Q: What does ML-r2SCAN+rVV10 and HSE06 give for TbSb3Te6 (P21/m, #11)?
A: The static dielectric constant is 36.6.

Q: What does ML-r2SCAN+U, with PBEsol+U's ε∞ give for Mn3TeO6 (R3, #146)?
A: The static dielectric constant is 14.3.

Task: estimate the ML-r2SCAN meta-GGA result for CuHfSnO5 (P21/c, #14).
Answer: static dielectric constant 14.0

Task: estimate the ML-r2SCAN+U and HSE06 result for Na2Ni3F8 (P1).
Answer: static dielectric constant 5.14

Task: estimate the ML-r2SCAN meta-GGA result for Pr2MgNiO6 (P63mc, #186).
Answer: static dielectric constant 21.2

Q: What does ML-r2SCAN meta-GGA give for Cu2Fe2TeSe3 (C2, #5)?
A: The static dielectric constant is 15.5.

Task: estimate the ML-r2SCAN meta-GGA result for Li2ZnCr4S14·2H2O (P-1, #2).
Answer: static dielectric constant 8.0

Task: estimate the ML-r2SCAN+U and HSE06 result for Ni2MnO2(BO3) (Pbam).
Answer: static dielectric constant 9.2

Q: What does ML-r2SCAN and r2SCAN+rVV10 give for TlBr (Fm-3m)?
A: The static dielectric constant is 16.5.

Q: What does ML-r2SCAN meta-GGA give for HfTi3O8 (P-1, #2)?
A: The static dielectric constant is 35.0.

Task: estimate the ML-r2SCAN meta-GGA result for Rb6Ca6Th3Ga4O21 (P21/c).
Answer: static dielectric constant 14.0

Task: estimate the ML-HSE06 hybrid DFT result for SiO(SO4) (Pnma).
Answer: static dielectric constant 6.18

Q: What does ML-r2SCAN meta-GGA give for CaPdVO5 (P-1, #2)?
A: The static dielectric constant is 17.9.

Q: What does ML-PBEsol+U give for YAg2O4 (C2/c, #15)?
A: The static dielectric constant is 16.0.

Q: What does ML-r2SCAN+U, with HSE06's ε∞ give for MgNiGe3O8 (R-3m, #166)?
A: The static dielectric constant is 9.0.

Task: estimate the ML-r2SCAN and HSE06 result for NaGdCdWO6 (P21, #4).
Answer: static dielectric constant 19.2

Task: estimate the ML-r2SCANh result for LiBiSI2 (P3m1, #156).
Answer: static dielectric constant 22.6

Q: What does ML-r2SCAN and r2SCAN+rVV10 give for ZnGa2Se4 (P212121, #19)?
A: The static dielectric constant is 9.7.

Q: What does ML-r2SCAN meta-GGA give for Sr3Sc2WO9 (P-3m1, #164)?
A: The static dielectric constant is 44.3.

Q: What does ML-r2SCAN+U and PBEsol+U give for Mn6TiO12 (P-1)?
A: The static dielectric constant is 24.3.

Q: What does ML-r2SCAN meta-GGA give for HfMgZnPdO6 (Pm, #6)?
A: The static dielectric constant is 17.7.

Task: estimate the ML-r2SCAN meta-GGA result for Sr7AgSn8F48 (I4/mmm, #139).
Answer: static dielectric constant 6.6

Task: estimate the ML-r2SCAN meta-GGA result for Ba4ZnO5 (P63/mmc, #194).
Answer: static dielectric constant 24.7

Task: estimate the ML-r2SCAN meta-GGA result for Y2TaNbO8 (C2/m).
Answer: static dielectric constant 38.2

Q: What does ML-r2SCAN+U and HSE06 give for KLiNiSi4O10 (P-1)?
A: The static dielectric constant is 5.77.

Task: estimate the ML-r2SCANh result for As4Ti3O12 (P31c).
Answer: static dielectric constant 18.1

Task: estimate the ML-r2SCAN meta-GGA result for Ba2PtH4 (I4/mmm).
Answer: static dielectric constant 14.5

Q: What does ML-r2SCAN+U and HSE06 give for Sc5Ga2Fe3P10O40 (Cm, #8)?
A: The static dielectric constant is 9.1.

Task: estimate the ML-r2SCAN and r2SCAN+rVV10 result for Mg2Ga2Se4S (P-3m1, #164).
Answer: static dielectric constant 11.1

Q: What does ML-r2SCAN meta-GGA give for LiGdPdSn (P1, #1)?
A: The static dielectric constant is 27.4.

Task: estimate the ML-HSE06 hybrid DFT result for CaPdTaN3 (Cc, #9).
Answer: static dielectric constant 14.5

Q: What does ML-PBEsol+U give for NaMgSCl (Pnma)?
A: The static dielectric constant is 7.9.